Estimates from a network trained on simulations (not simulated directly):

formula  symmetry  case  theory  remark  result
AgCu2Mn6Ac4K3F32  No. 82  -  ML-hybrid DFT (HSE06)  -  estimated band gap 2.8 eV
(210)-oriented CdMo surface  No. 221  -  ML-DFT (r2SCAN)  -  work function 4.1 eV
ferroelectric orthorhombic zirconia(100)/niobium diboride (10-11)  -  -  ML-r2SCAN+rVV10  this method failed a lab check  work of separation per unit area 1.8 J/m^2
junction between β-AlIn0.25Ga0.75O3 and β-AlGaO3, strained to β-Ga2O3 (001)  -  -  an ML model of a dielectric-dependent hybrid + spin-orbit coupling  this method failed a lab check  conduction-band offset (β-AlGaO3 minus β-AlIn0.25Ga0.75O3) 0.4 eV
TlGa5Te8  P-4c2  -  ML-r2SCAN+rVV10  -  modulus of rigidity (G) 17 GPa
KSbO2  No. 166  -  ML-HSE06, on the structure from r2SCAN+rVV10  -  optical dielectric constant ε∞ calculated with HSE06 3.6
Ir2S3  Pbcn  As on S's site, in the growth that favours it most  ML-r2SCAN with HSE06 band edges  further charges may be stable  defect formation energy at mid-gap 0.9 eV
Bi4Ni3Tl4MgBr24  No. 4  -  ML-r2SCAN+rVV10  -  hole mass 5 m_0
bilayer Ge5FeI2  -  -  ML-r2SCAN+rVV10  this method failed a lab check  separation energy per unit area 0.30 J/m^2
amorphous Ge32Ga11Sb3S54  -  -  ML-hybrid DFT (HSE06)  a learned potential made the glass  estimated bandgap without tail states 2.3 eV
Cr2Co6Si4Ni9Pt3  No. 156  -  ML-DFT (r2SCAN)  -  electron-phonon resistivity at 300 K 36 uOhm cm
Li2SnV3O8  Cc  at 300 K  ML-r2SCAN+U  -  lattice thermal conductivity κ_pure of isotopically pure material 10 W/m·K